Estimates for ideal, clean interfaces

Within estimated r2SCAN+rVV10, I4/mmm SrO<sub>2</sub>(001) covered by Pnma GdAlO<sub>3</sub>(001) is found to have an ideal work of separation of 0.76 J m⁻².